Estimated by a model fitted to DFT

Fm-3m CaF2(111)/I4_1/amd LuPO4(100) interface; ML-estimated r2SCAN+rVV10; work of separation: 1.07 J m⁻²
Pnma Ni2Si(100)/P6_3/mmc ZrNi3(10-11) interface; ML-estimated r2SCAN+rVV10; work of separation: 4.45 J m⁻²
F-43m InP(110)/R-3m CuRhO2(01-12) interface; ML-estimated r2SCAN+rVV10; work of separation: 1.63 J m⁻²
P2_1 Te2O5(001)/Fm-3m Mg2Sn(111) interface; ML-estimated r2SCAN+rVV10; work of separation: 1.2 J m⁻²